Surrogate-model predictions

Q: What does surrogate r2SCAN+rVV10 give for a Hf (0001) coating on Ta3N5 (110) (remark: this method failed its lab check)?
A: The work of separation is 3.2 J/m².

Q: What does surrogate r2SCAN+rVV10 give for P63/mmc ZrNi3(10-10) on Pm-3m TlBr(110) (remark: this method failed a lab check: work of separation)?
A: The work of separation is 1.2 J/m².

Q: What does surrogate r2SCAN+rVV10 give for BaMoO3 (110) deposited on MgSiAs2 (101) (remark: this method failed a lab check: work of separation)?
A: The work of separation is 1.2 J/m².

Task: estimate the surrogate r2SCAN+rVV10 result for I4/mmm Bi2O2Se(101) on P42/mmc PtS(110).
Answer: work of separation 1.2 J/m²

Task: estimate the surrogate r2SCAN+rVV10 result for ScAl3 (110) deposited on Li2Te (111) (remark: this method failed a lab check: work of separation).
Answer: work of separation 0.7 J/m²

Q: What does surrogate r2SCAN+rVV10 give for hexagonal CuAlO2 (10-10) deposited on ScNiSb (110)?
A: The work of separation is 0.9 J/m².

Task: estimate the surrogate r2SCAN+rVV10 result for FePd (001) deposited on ZnGa2Te4 (100) (remark: this method failed a lab check: work of separation).
Answer: work of separation 1.7 J/m²

Q: What does surrogate r2SCAN+rVV10 give for PtSe2 (0001) deposited on Pd (111)?
A: The work of separation is 1.8 J/m².

Q: What does surrogate r2SCAN+rVV10 give for Ta2GaC (0001) deposited on Sb (0001)?
A: The work of separation is 1.9 J/m².

Q: What does surrogate r2SCAN+rVV10 give for NbSi2 (10-10) deposited on hexagonal La (0001)?
A: The work of separation is 3 J/m².

Q: What does surrogate r2SCAN+rVV10 give for PdHg (101) deposited on rhombohedral Ga2O3 (10-11) (remark: this method failed a lab check: work of separation)?
A: The work of separation is 1.1 J/m².

Task: estimate the surrogate r2SCAN+rVV10 result for Mo2C (010) deposited on NbB (001).
Answer: work of separation 4.7 J/m²

Q: What does surrogate r2SCAN+rVV10 give for Pd (110) deposited on Ta2Te3 (20-1)?
A: The work of separation is 1.6 J/m².

Q: What does surrogate r2SCAN+rVV10 give for Mo3B2 (201) deposited on BaF2 (110) (remark: this method failed a lab check: work of separation)?
A: The work of separation is 0.8 J/m².

Q: What does surrogate r2SCAN+rVV10 give for Ca(111) on MoO3(100) (molybdite structure) (remark: this method failed a lab check: a work of adhesion's change between two substrates)?
A: The work of separation is 4.1 J/m².

Q: What does surrogate r2SCAN+rVV10 give for ZrSi (111) deposited on LiTaO3 (11-20) (remark: this method failed a lab check: work of separation)?
A: The work of separation is 1.4 J/m².

Q: What does surrogate r2SCAN+rVV10 give for Pbam Ti9Se2(100) on P63/mmc Be(10-10)?
A: The work of separation is 4 J/m².

Q: What does surrogate r2SCAN+rVV10 give for Bi (0001) deposited on ZrB2 (10-11)?
A: The work of separation is 1 J/m².

Task: estimate the surrogate r2SCAN+rVV10 result for Pm-3m HoHg(100) on P63/mmc Zr(0001).
Answer: work of separation 2.9 J/m²

Task: estimate the surrogate r2SCAN+rVV10 result for AgScO2 (11-20) deposited on MgF2 (100).
Answer: work of separation 0.9 J/m²

Q: What does surrogate r2SCAN+rVV10 give for an Ir (001) coating on VSi2 (0001) (remark: this method has passed no lab check, and failed one on pairs that react)?
A: The work of separation is 5.7 J/m².

Q: What does surrogate r2SCAN+rVV10 give for NbPd3 (001) deposited on K2PtCl4 (111) (remark: this method failed a lab check: work of separation)?
A: The work of separation is 2.1 J/m².

Task: estimate the surrogate r2SCAN+rVV10 result for Pm-3m TbHg(111) on Pmc21 AlGaN2(110) [wurtzite (10-10)] (remark: this method failed a lab check: work of separation).
Answer: work of separation 2.4 J/m²

Task: estimate the surrogate r2SCAN+rVV10 result for Ir3Ge7 (100) deposited on cubic CdS (100) (remark: this method failed a lab check: work of separation).
Answer: work of separation 1.5 J/m²

Task: estimate the surrogate r2SCAN+rVV10 result for P-3m1 PdTe2(0001) on P63/mmc La(0001).
Answer: work of separation 2.4 J/m²

Q: What does surrogate r2SCAN+rVV10 give for Co2B (110) deposited on t-ZrO2 (100) (remark: this method failed a lab check: work of separation)?
A: The work of separation is 2.2 J/m².

Q: What does surrogate r2SCAN+rVV10 give for Al (110) deposited on Ru (10-10)?
A: The work of separation is 4.2 J/m².

Task: estimate the surrogate r2SCAN+rVV10 result for Al (100) deposited on RbSmSe2 (10-14) (remark: this method failed a lab check: work of separation).
Answer: work of separation 0.6 J/m²

Q: What does surrogate r2SCAN+rVV10 give for I4/mcm CoSn2(110) on Cmcm BaPd(010)?
A: The work of separation is 1.6 J/m².

Q: What does surrogate r2SCAN+rVV10 give for ZrTe (10-10) deposited on MoN (10-10)?
A: The work of separation is 0.8 J/m².

Task: estimate the surrogate r2SCAN+rVV10 result for NbGa3 (001) deposited on ZnF2 (100) (remark: this method failed a lab check: work of separation).
Answer: work of separation 0.9 J/m²

Task: estimate the surrogate r2SCAN+rVV10 result for AlB2 (10-12) deposited on hexagonal Co (10-11).
Answer: work of separation 3.6 J/m²